Approximate values: calculated results with some random noise added.

The approximate HSE06 (Ansatz, unrelaxed) value of the change in n-type Schottky barrier height for As in a void of the film (site 3, with 2 Ti and 6 Si as neighbours) at a contact of amorphous Ti0.50Si0.50 on Si, sample 6 is 0.0 eV.
The approximate r2SCAN (VASP, relaxed) functional places the change in n-type Schottky barrier height for Si₀.₅Ge₀.₅ contacted by amorphous Ti₀.₅₀(Si,Ge)0.50 (sample 2) with Se in place of Ge at site 4 of plane 4 (neighboring atoms: 3 Ge, 1 Si) at about -0.5 eV.
At the approximate r2SCAN (VASP, relaxed) level, the change in n-type Schottky barrier height for an amorphous Ni₀.₅₀Ge₀.₅₀ contact on Ge (sample 1) with C in place of the Ge atom at site 3 in the film (adjacent to 1 Ni and 3 Ge) is about 0.10 eV.
Method: approximate r2SCAN (VASP, relaxed, spin orbit: False); property: change in n-type Schottky barrier height; structure: Sb for Ge in the film (site 1, with 3 Ti, 1 Ge and 3 Si as neighbours) at a contact of amorphous Ti0.50(Si,Ge)0.50 on Si0.5Ge0.5, sample 21; value: 0.1 eV.
For the B-for-Si substitution in layer 1 of a-Ti₀.₅₀Si₀.₅₀/Si interface sample 11 (site 1, NN: 3 Ti + 3 Si), the change in n-type Schottky barrier height at the approximate HSE06 with spin–orbit coupling level of theory is about 0.2 eV.
Here the change in n-type Schottky barrier height for the P-for-Si substitution in layer 1 of a-Co₀.₅₀Si₀.₅₀/Si interface sample 1 (site 1, NN: 3 Co + 2 Si) is given by approximate HSE06 with spin–orbit coupling as 0.0 eV.
Within the approximate r2SCAN (VASP, relaxed) approximation, the change in n-type Schottky barrier height for Se for Si in plane 1 (site 1, with 4 Si as neighbours) at a contact of amorphous Ti0.50Si0.50 on Si, sample 19 takes the value about -0.23 eV.
What does approximate r2SCAN (VASP, relaxed, k points: 4) give for the change in n-type Schottky barrier height of an amorphous Ti₀.₃₃(Si,Ge)0.67 contact on Si₀.₅Ge₀.₅ (sample 2) with the Ge atom at site 3 of layer 1 (coordinated to 1 Ti, 2 Ge and 1 Si) replaced by B? -0.05 eV.
